Rough figures, taken from calculations and perturbed at random.

Property: transition level above valence band (0/-1); system: Ca on Ga's site next to Sc on Ga's site in wurtzite GaN (P63mc); approximate r²SCAN value: about 0.25 eV.
The short answer is that the approximate r²SCAN energy relative to the main interface site (in place of N, in the fourth atomic layer of GaN) for S_N at the In0.25Ga0.75N/GaN(0001) interface (2.85×10¹⁴ per cm²) is 0.41 eV.
Here the energy relative to the main interface site (in place of In, in the interior of InP) for substitutional Al on the Ga or In site at the In0.5Ga0.5As/InP(001) heterointerface (1.43×10¹⁴ per cm²) is given by approximate HSE06 as -0.03 eV.
The approximate HSE06 (Ansatz, on a learned potential's structure, mesh ang: 24) functional places the segregation energy per defect for the Cu Σ27(115) GB with S segregated to the large-volume substitutional site in the 2× supercell at -0.45 eV.
Evaluating the work of separation for MoTe2(0001) [P63/mmc] with a C(0001) [P63/mmc] overlayer (remark: this method failed a lab check: work of separation) with approximate r²SCAN+rVV10 gives 0.4 J/m².
Approximate HSE06 | the Cl-Re pair (ClS–ReW) in tungstenite (WS2) (P63/mmc, hexagonal) (remark: the donor level of Re_W is probably too deep) | binding energy (positive if they attract) (Fermi level at the valence band's top) | -1.00 eV
